ML estimates for materials that may not exist (not simulated directly).

ML-PBEsol predicts that Tb2MnNi6As8Ge [Cmmm, orthorhombic] has a modulus of rigidity (G) of 52 GPa.
ML-r2SCAN with HSE06 band edges predicts that a TaAl3/GaAs(100) stack (remark: this method failed a lab check) has an n-type barrier height of 0.43 eV.
ML-r2SCAN predicts that Ca5W6Sn [Cmmm, orthorhombic] has a plasma frequency ωp of 2.76 eV.
ML-r2SCAN+rVV10 with HSE06 band edges gives Fm-3m NaI(100) on P42/mnm MnF2(110) a valence band lineup (NaI measured from MnF2) of 0.75 eV.
ML-r2SCAN gives Zn3Fe2SiS8 [P-4, tetragonal] a ΔHf of -0.72 eV per atom.
ML-r2SCAN and HSE06 gives YZnBiTeO8 [P-4] a high-frequency dielectric constant of 4.57.
ML-r2SCAN predicts that Pt4ZnSi3 [Pm, monoclinic] has a K0 of 186 GPa.
ML-r2SCAN gives amorphous Al48Si42Sr10 oxynitride with 10% N (remark: a learned potential made the glass) a formation energy of -2.86 eV per atom.
ML-HSE06 + SOC predicts that Hg0.1875Mg0.8125Se0.5625Te0.4375/Zn0.1875Cd0.8125Se0.125Te0.875, pseudomorphic on Zn0.75Mg0.25Te(110) (remark: this method failed a lab check) has a conduction band lineup (Zn0.1875Cd0.8125Se0.125Te0.875 measured from Hg0.1875Mg0.8125Se0.5625Te0.4375) of 0.05 eV.
an ML model of a dielectric-dependent hybrid + SOC gives BiGaO3/PbSnxTi1−xO3 (x = 0.5), pseudomorphic on PbSnO3(001) (remark: this method failed a lab check) a conduction band lineup (PbSn0.5Ti0.5O3 measured from BiGaO3) of 0.32 eV.
ML-r2SCAN predicts that V2CuSeO [Ima2, orthorhombic] has a predicted bandgap energy of 0.00 eV.
ML-r2SCAN predicts that LaHf3SiSb3Ir4 [P-1, triclinic] has an electron-phonon resistivity at 300 K of 83 uOhm cm.